Predictions of a model fitted to DFT for known or invented materials.

When Li₃GeSe₃ in No. 148 is calculated with ML-HSE06, the birefringence is 0.068.